| Compound | Symmetry | System | Functional | Remark | Result |
|---|---|---|---|---|---|
| CH8AsN3O4 | P2_1/c, monoclinic | evaluated at temperature T = 300 K | ML-r2SCAN+rVV10 | - | median relaxation time of heat-carrying phonons 5 ps |
| V2AuC | R-3m, rhombohedral | - | ML-DFT-r2SCAN | - | CIE L* 81 |
| ScPSe3O | P-1, triclinic | Cr(Sc) defect | ML-r2SCAN+rVV10 with HSE06 band edges | further charges may be stable | E_c − ε(1+/0) 2.0 eV |
| La2CuZn6Al | R-3m | - | ML-DFT-r2SCAN | - | elastic constant C13 51 GPa |
| FeI6 | P-1, triclinic | - | ML-r2SCAN+U+rVV10 shifted to the HSE06 gap | - | 589 nm refractive index 2.7 |
| RbLa2NbO6 | C2/m | - | ML-DFT-r2SCAN | - | vibrational contribution to the free energy at 1000 K -276 meV atom⁻¹ |
| Ca5HgSb2P2 | P2_1/m, monoclinic | - | ML-r2SCAN+rVV10 | - | Young's modulus E 61 GPa |
| AgAu6Ga2 | Amm2 | - | ML-DFT-r2SCAN | - | reflectivity for light of wavelength 633 nm 76 % |
| VCr2Zn | Immm | - | ML-DFT-r2SCAN | - | reflectivity for light of wavelength 450 nm 55 % |
| Sr2CaAl2P4 | C2/m, monoclinic | Sc(Al) defect, in the growth environment that most promotes this defect | ML-r2SCAN+rVV10 with HSE06 band edges | further charges may be stable | charge-state -1 formation energy (E_F at the VB maximum) 2.3 eV |
| Ba3P2 | Ia-3, cubic | - | ML-r2SCAN + spin-orbit coupling | - | spin splitting of the conduction band 0 meV |
| RaGa2As2O7 | R32, rhombohedral | - | ML-r2SCAN shifted to the HSE06 gap | - | n_⊥c (λ = 589 nm) 1.8 |